Estimates from a network trained on simulations for materials that may not exist (not first-principles results)

EuCdPb (#189); ML-r2SCAN; predicted energy gap 0.0 eV
Gd16HfZr15O56 (#8); ML-HSE06; predicted energy gap 5.7 eV
LuCo3Mg2 (#191), (21-30) slab; ML-r2SCAN; work function Φ 3.5 eV
GeTeSe (2L); ML-r²SCAN+rVV10 (remark: this method failed a lab check); ideal work of separation 0.29 J/m²
amorphous Fe60Si21Ti19 oxide; ML-r²SCAN with HSE06's shift (remark: a learned potential made the glass; this method failed a lab check); predicted optical gap E_opt from Tauc extrapolation 4.1 eV
Ca3AsSb3 (P63/m), (20-21) surface; ML-r2SCAN; E_surf 0.5 J/m²
amorphous B66Nb34 oxide; ML-r²SCAN with HSE06's shift (remark: a learned potential made the glass; this method failed a lab check); predicted optical gap E_opt from Tauc extrapolation 4.5 eV
MgCoB4 (#123); ML-HSE06; predicted energy gap 0.0 eV
Si4W5 (#139), (110) slab; ML-r2SCAN; E_surf 2.1 J/m²
Rh2P (110) deposited on PbZrO3 (011); ML-r²SCAN+rVV10 with HSE06 band edges (remark: this method failed a lab check); n-type Schottky barrier 1.6 eV
Cd3ZnS4 (#215); ML-r²SCAN and r²SCAN+rVV10; static k value 9
KCOF3 (#164), (11-20) slab, from the bulk band edges; ML-r²SCAN+rVV10; IP 7.8 eV
CuTlS2 (I-42d); ML-B3LYP; high-frequency dielectric constant 13
Sn7Se12S2 (#72); ML-HSE06; predicted energy gap 1.1 eV
Sr2SnO4 (#139), (001) slab, from the bulk band edges; ML-HSE06; IP 5.3 eV
Na7PS6 (#198); ML-r2SCAN; average electron effective mass 0.6 m₀
Nb, isolated Au solute atom; ML-r2SCAN; ΔH_sol (elemental solute reference) -0.7 eV
monolayer WSe2 in contact with Ni (111); ML-r²SCAN+rVV10; ideal work of separation (unrelaxed) 1.1 J/m²
CaAs2S4 (#1); ML-r²SCAN+rVV10; bulk modulus B 25 GPa
Rh3Cr electrode on a-SiO2; ML-r2SCAN (remark: a learned potential made the glass; this method failed a lab check); effective work function 4.5 eV
IrSF (#12), vacancy on the fluorine sublattice (VF); ML-r²SCAN with HSE06 band edges (remark: further charges may be stable); (0/−) thermodynamic transition level above the valence band edge 1.4 eV
Ti3Ga2Cu3Pd6O17 (#36); ML-r2SCAN; shear modulus G 52 GPa
largely disordered Pb3Ti on amorphous Al2O3; ML-r2SCAN (remark: a learned potential made the glass); work of separation W_sep without relaxation 0.7 J/m²
SrGa4SbTe3Se2 (R-3), (02-21) surface; ML-BEEF-vdW, on RPBE's structures; BEEF-vdW adsorption energy of CO -0.3 eV